Machine-learning estimates, not calculations

compound & symmetry & case & functional & remark & result \\
\hline
h-BN & P63/mmc & N on B's site next to interstitial Cu & surrogate HSE & shallow levels aren't counted & (2+/1+) double donor level above the valence band 0.35 eV \\
monoclinic gallia & - & Re_Ga–Va_Ga & ML-estimated HSE & - & binding energy of the complex (> 0 is attractive) for (Re_Ga–Va_Ga) (q = +1) formed from Re_Ga (q = +2) + Va_Ga (q = -1) 2.63 eV \\
ZnTe & F-43m & Cr migration by the interstitial mechanism, zinc-blende, charge 0 & ML-estimated r²SCAN & - & migration barrier 0.55 eV \\
zinc-blende indium(III) phosphide & - & Fe_In–Na_In & ML-HSE & - & binding energy of the complex (> 0 is attractive) for (Fe_In–Na_In) (q = -1) formed from Fe_In (q = 0) + Na_In (q = -1) 0.29 eV \\
monoclinic zirconium oxide & P2₁/c & P_Zr–Cᵢ & ML-HSE & - & binding energy of the complex (> 0 is attractive) for Fermi level in the middle of the gap 1.76 eV \\
wurtzite gallium(III) nitride & P6₃mc & Coᵢ–Oᵢ & ML-estimated HSE & shallow levels aren't counted & (3+/2+) triple donor level above the valence band 0.1 eV \\
HfO2 & P21/c & Be migration by the vacancy mechanism, monoclinic, on Hf's site, paired with a vacancy of Hf, charge -6 & ML-HSE & - & migration barrier 1.86 eV \\
bixbyite In2O3 & Ia-3 & Na on In's site next to Ti on In's site & surrogate HSE & - & binding energy of the complex (> 0 is attractive) for neutral pair from neutral constituents 2.57 eV \\
HfZrO4 & Pc & Li on Zr's site next to a vacancy of O, an ordered alloy & surrogate HSE & - & binding energy of the complex (> 0 is attractive) for (Li_Zr–Va_O) (q = -2) formed from Li_Zr (q = -3) + Va_O (q = +1) 1.23 eV \\
CuAu-I ordered In₀.₅Ga₀.₅As & P4̄m2 & Lu_Ga–Y_In, long-range-ordered alloy & ML-predicted HSE & - & binding energy of the complex (> 0 is attractive) for Fermi level in the middle of the gap -0.05 eV \\
alpha-Al2O3 & R-3c & Nb on Al's site next to a vacancy of Al & ML-HSE & - & binding energy of the complex (> 0 is attractive) for (Nb_Al–Va_Al) (q = -1) formed from Nb_Al (q = +2) + Va_Al (q = -3) 3.12 eV \\
Si2N2O & Cmc21 & Fe migration by the interstitial mechanism, orthorhombic, charge +3 & ML-predicted r²SCAN & - & migration barrier 0.69 eV \\
anatase titania & I4₁/amd & Mg_Ti–Zn_Ti & ML-HSE & - & binding energy of the complex (> 0 is attractive) for (Mg_Ti–Zn_Ti) (q = +1) formed from Mg_Ti (q = +1) + Zn_Ti (q = 0) 0.79 eV \\
cubic Sc2O3 & Ia-3 & Ba on Sc's site next to C on O's site & estimated HSE & - & binding energy of the complex (> 0 is attractive) for (Ba_Sc–C_O) (q = +1) formed from Ba_Sc (q = -1) + C_O (q = +2) 1.59 eV \\
2H-aluminum nitride & - & Ga_N–Se_N & estimated HSE & - & binding energy of the complex (> 0 is attractive) for (Ga_N–Se_N) (q = +5) formed from Ga_N (q = +4) + Se_N (q = +1) -1.29 eV \\
zinc-blende SiGe & F-43m & Pd on Si's site next to interstitial H, an ordered alloy & estimated HSE & - & binding energy of the complex (> 0 is attractive) for (Pd_Si–Hᵢ) (q = -1) formed from Pd_Si (q = 0) + Hᵢ (q = -1) 0.9 eV \\